Learned estimates of DFT results for known or invented materials.

formula, symmetry, system, functional, result
orthorhombic CaZnSiRh2SO10, Pnma, at T = 300 K, ML-r2SCAN, lattice thermal conductivity κ_l in the absence of isotopic disorder 2.97 W/(m·K)
triclinic Co2Al2Y3Sb3S14, P-1, temperature: 300, ML-r2SCAN+rVV10, "isotope-pure κ_ph at room temperature, averaged over directions (BTE, r2SCAN) 0.98 W/(m·K)"
monoclinic TiK16Si7Se8S16, Cm, -, ML-HSE06, estimated band-gap energy 2.93 eV
orthorhombic Cu5Ga8Mg8Ca3, Fmmm, (010) slab, ML-r2SCAN, γ_surf 0.93 J/m2